Learned estimates of DFT results for possibly hypothetical materials:

| crystal | symmetry | method | hole polaron mass [m_e] |
|---|---|---|---|
| FeInCO | P63mc | ML-DFT-r2SCAN | 2.03 |